ML-r2SCAN with HSE06's shift predicts that amorphous S<sub>68</sub>Si<sub>32</sub> (remark: a learned potential made the glass; this method failed a lab check) has a predicted E<sub>Tauc</sub> of 3.51 eV.